* Imm2 Cu2SnTe3(010) on I-42d AgGaTe2(110): ML-r²SCAN+rVV10 with HSE06 band edges (remark: this method failed a lab check) barrier height ΦBn 0.6 eV
* CaAl2In [Cmcm, no. 63], (041) surface plane: ML-r2SCAN electron work function 3.6 eV
* BaSr4Zn3Ge4O16 [Pnma, no. 62]: ML-r²SCAN and HSE06 static dielectric constant 12
* amorphous Ag79Ta11Ba10 oxide: ML-r²SCAN with HSE06's shift (remark: a learned potential made the glass; this method failed a lab check) predicted Tauc optical gap 2.3 eV
* Cu6IrAu [Pm-3]: ML-r2SCAN intraband plasma frequency 4.5 eV
* LaIn8Al4 [I4/mmm, no. 139]: ML-r2SCAN K0 56 GPa
* RbAl(AsO4)F [C2/c, no. 15], (100) surface plane: ML-r²SCAN+rVV10 ionization potential 6.4 eV
* Nb2C [Pbcn, no. 60], (102) surface plane: ML-r2SCAN E_surf 2.9 J/m^2
* BeAlPSe [Pbca, no. 61]: ML-r²SCAN+rVV10 E_form -0.8 eV atom⁻¹
* Ba5Y8Po4O21 [I4/m, no. 87]: ML-HSE06 high-frequency relative permittivity 4.8
* Au2MnSiTe4 [Imma, no. 74], (211) surface plane, from the bulk band edges: ML-r²SCAN+rVV10 ionization potential 5.0 eV
* amorphous Ta45As32Y18Ti5 oxynitride with 31% N: ML-r2SCAN (remark: a learned potential made the glass) predicted Eg (with band tails) 2.5 eV
* ScMn3Au2Se12 [P2/m, no. 10], (100) surface plane: ML-RPBE RPBE ΔE_ads(*H) 0.1 eV
* orthorhombic Ba3P4(110)/cubic CsHgF3(100) stack: ML-r²SCAN+rVV10 with HSE06 band edges Ev(Ba3P4) - Ev(CsHgF3) 2.0 eV
* FrPu2Tl3Br9Cl4 [P63/mmc, no. 194], (10-10) surface plane, from the bulk band edges: ML-HSE06 ionization potential 6.9 eV
* Fe4Ge3O12 [I-43d, no. 220]: ML-r2SCAN average lattice thermal conductivity κL at 300 K without isotope scattering (Boltzmann transport equation, r2SCAN) 3.0 W/mK
* W(110) on a baddeleyite-type ZrO2(001) substrate: ML-r²SCAN+rVV10 with HSE06 band edges barrier height ΦBn 1.2 eV
* amorphous lanthanum-arsenic-selenium (34 at.% La, 8 at.% As and 58 at.% Se): ML-r²SCAN+rVV10 (remark: a learned potential made the glass) formation energy E_f -1.6 eV atom⁻¹
* CuNa2F5 [Cmcm, no. 63]: ML-r²SCAN0 high-frequency relative permittivity 2.1
* NaSrIrH6 [F-43m, no. 216]: ML-r2SCAN E_form -0.6 eV atom⁻¹
* La4SnBi2Te [I-4m2, no. 119]: ML-r²SCAN+rVV10 K0 53 GPa
* Fm-3m Pt(110) on Pnma NiSi(011): ML-r²SCAN+rVV10 (remark: this method failed a lab check) interfacial work of separation 4.7 J/m^2
* LuV3O9 [C2/c, no. 15]: ML-r2SCAN hole eff. mass 10 m0
* tetragonal NbO2(100) with a cubic NiAl(111) overlayer: ML-r²SCAN+rVV10 (remark: this method failed a lab check) interfacial work of separation 1.8 J/m^2
* a-Al29.1Ti14.3O25.5N31.1: ML-r²SCAN+rVV10 (remark: a learned potential made the glass) formation energy E_f -2.2 eV atom⁻¹
* P2PoS3 [C2/c, no. 15], (131) surface plane: ML-r²SCAN+rVV10 E_surf 0.2 J/m^2
* amorphous SiO2/HfO2 with an oxide layer of 75% Na and 25% Bi: ML-r2SCAN (remark: a learned potential made the glass; this method failed a lab check; the HfO2 is largely crystalline) change in threshold voltage -1.46 V
* Bi6IrO12 [R-3, no. 148], neutral O vacancy, O-rich: ML-r2SCAN E_f 1.5 eV
* Cr2RhPt9 [P4/mmm, no. 123]: ML-r2SCAN K0 246 GPa
* ordered YIn0.5Al0.5 [P4/mmm, no. 123], (101) surface plane: ML-r2SCAN E_surf 1.2 J/m^2
* Sr3Y3Ga7Pt8 [Cmmm]: ML-r2SCAN intraband plasma frequency 3.6 eV
* ZnCoO2 [Cmcm], (110) surface: ML-RPBE RPBE ΔE_ads(*H) 0.3 eV